Surrogate-model predictions

* monoclinic HfO2 (P21/c), complex of Sc in place of one Hf atom and Si substituting for O: ML-HSE06 binding energy associated with Sc_Hf(-1) + Si_O(-2) → Sc_Hf–Si_O(-3) -0.37 eV